Output of a DFT surrogate for materials that may not exist

| Crystal | Method | Remark | Valence-band edge of the first layer above that of the second layer [eV] |
|---|---|---|---|
| β-Al1.25In0.5Ga0.25O3–β-Al1.5In0.25Ga0.25O3 heterointerface (substrate: β-Al0.75Ga1.25O3(001)) | an ML model of a dielectric-dependent hybrid + spin-orbit coupling | this method failed a lab check | 0.2 |
| Ba0.5Pb0.5Zr0.25Ti0.75O3/SrTiO3 on SrTiO3(001) | an ML model of a dielectric-dependent hybrid + spin-orbit coupling | this method failed a lab check | 0.6 |
| LaLu0.75Sc0.25O3–SrSnO3 heterointerface (substrate: PbHfO3(001)) | an ML model of a dielectric-dependent hybrid + spin-orbit coupling | this method failed a lab check | 1.0 |
| Ba0.5Ca0.5Zr0.75Ge0.25O3/LaYO3 on PrScO3(001) | an ML model of a dielectric-dependent hybrid + spin-orbit coupling | this method failed a lab check | -0.5 |